Surrogate-model predictions

surrogate r2SCAN+rVV10 gives Ni2Si(001)/VTc(100) a work of interfacial separation of 5 J/m^2.
surrogate r2SCAN+rVV10 gives P63/mmc Tc(0001) on Pm-3m MgAu(110) a work of interfacial separation of 2.91 J/m^2.